Estimated by a model fitted to DFT

With ML-predicted HSE06, we obtain for the Cu–Ta complex (CuHf–TaHf) in monoclinic hafnium oxide [P2$_{1}$/c] a binding energy (($\mathrm{Cu_{Hf}}$-$\mathrm{Ta_{Hf}}$)$^{+2}$ from $\mathrm{Cu_{Hf}}^{+1}$ + $\mathrm{Ta_{Hf}}^{+1}$, energy released on pairing) of -0.02 eV.